# ML estimates (not simulated directly)

Ti bilayer
functional: ML-r2SCAN+rVV10
remark: this method failed a lab check
interlayer separation energy: 0.370 J/m²

BL Sb2TeS2
functional: ML-r2SCAN+rVV10
remark: this method failed a lab check
interlayer separation energy: 0.298 J/m²

BL IrCoS4
functional: ML-r2SCAN+rVV10
remark: this method failed a lab check
interlayer separation energy: 0.676 J/m²

bilayer TiOBr
functional: ML-r2SCAN+rVV10
remark: this method failed a lab check
interlayer separation energy: 0.232 J/m²

BL CaAgP2Ge6
functional: ML-r2SCAN+rVV10
remark: this method failed a lab check
interlayer separation energy: 0.369 J/m²

BL Bi2TeS2
functional: ML-r2SCAN+rVV10
remark: this method failed a lab check
interlayer separation energy: 0.278 J/m²

BL TaS2Cl2
functional: ML-r2SCAN+rVV10
remark: this method failed a lab check
interlayer separation energy: 0.228 J/m²

FeCl3 bilayer (space group No. 12)
functional: ML-r2SCAN+rVV10
remark: this method failed a lab check
interlayer separation energy: 0.192 J/m²

BL Sb2Se2S
functional: ML-r2SCAN+rVV10
remark: this method failed a lab check
interlayer separation energy: 0.297 J/m²

BL Ta4Ca2PdSe12
functional: ML-r2SCAN+rVV10
remark: this method failed a lab check
interlayer separation energy: 0.318 J/m²

bilayer Na2MgSe2O6(H2O)2
functional: ML-r2SCAN+rVV10
remark: this method failed a lab check
interlayer separation energy: 0.363 J/m²

BL CuInP2Se6
functional: ML-r2SCAN+rVV10
remark: this method failed a lab check
interlayer separation energy: 0.277 J/m²

BL YBr3
functional: ML-r2SCAN+rVV10
remark: this method failed a lab check
interlayer separation energy: 0.160 J/m²

bilayer TiCl3 (group 151)
functional: ML-r2SCAN+rVV10
remark: this method failed a lab check
interlayer separation energy: 0.187 J/m²

bilayer LaSe
functional: ML-r2SCAN+rVV10
remark: this method failed a lab check
interlayer separation energy: 0.347 J/m²

bilayer NaTaCl6
functional: ML-r2SCAN+rVV10
remark: this method failed a lab check
interlayer separation energy: 0.217 J/m²

bilayer CrPdP2S6
functional: ML-r2SCAN+rVV10
remark: this method failed a lab check
interlayer separation energy: 0.270 J/m²

bilayer In2Te5
functional: ML-r2SCAN+rVV10
remark: this method failed a lab check
interlayer separation energy: 0.283 J/m²

BL Pb3As2Te6
functional: ML-r2SCAN+rVV10
remark: this method failed a lab check
interlayer separation energy: 0.349 J/m²

BL CrLiP2S6
functional: ML-r2SCAN+rVV10
remark: this method failed a lab check
interlayer separation energy: 0.240 J/m²

BL GeI2
functional: ML-r2SCAN+rVV10
remark: this method failed a lab check
interlayer separation energy: 0.202 J/m²

BL Nb2GeS4
functional: ML-r2SCAN+rVV10
remark: this method failed a lab check
interlayer separation energy: 0.350 J/m²

BL NbOsS4
functional: ML-r2SCAN+rVV10
remark: this method failed a lab check
interlayer separation energy: 0.370 J/m²

bilayer HfTiTe4
functional: ML-r2SCAN+rVV10
remark: this method failed a lab check
interlayer separation energy: 0.338 J/m²

BL VBr2
functional: ML-r2SCAN+rVV10
remark: this method failed a lab check
interlayer separation energy: 0.205 J/m²

bilayer GeO
functional: ML-r2SCAN+rVV10
remark: this method failed a lab check
interlayer separation energy: 0.439 J/m²

BL In2Si4O11
functional: ML-r2SCAN+rVV10
remark: this method failed a lab check
interlayer separation energy: 0.312 J/m²

BL BiF4
functional: ML-r2SCAN+rVV10
remark: this method failed a lab check
interlayer separation energy: 0.416 J/m²

BL CaSe
functional: ML-r2SCAN+rVV10
remark: this method failed a lab check
interlayer separation energy: 0.304 J/m²

BL Ta2NiS6
functional: ML-r2SCAN+rVV10
remark: this method failed a lab check
interlayer separation energy: 0.328 J/m²

BL Ni2ClTe2
functional: ML-r2SCAN+rVV10
remark: this method failed a lab check
interlayer separation energy: 0.383 J/m²

two-layer 1T-TaTe2
functional: ML-r2SCAN+rVV10
remark: this method failed a lab check
interlayer separation energy: 0.377 J/m²